A fitted model's guesses for possibly hypothetical materials (not simulated directly)

- yttrium trialuminide (YAl$_{3}$) (space group Pm-3m), (110) facet: ML-r²SCAN E$_{vac}$ − E$_{F}$ 3.9 eV